Machine-learning estimates, not calculations

Compound & Theory & Work of separation W_sep [J/m²] \\
\hline
rhombohedral SrCN2 (11-20) on a hexagonal WS2 (0001) substrate & estimated r²SCAN+rVV10 & 0.4 \\
tetragonal MnGa (001) on a cubic CoSi2 (111) substrate & estimated r²SCAN+rVV10 & 3.55 \\